Surrogate-model predictions for known or invented materials

β″-MgAl$_3$, (110) face by ML-r²SCAN → work function 4.00 eV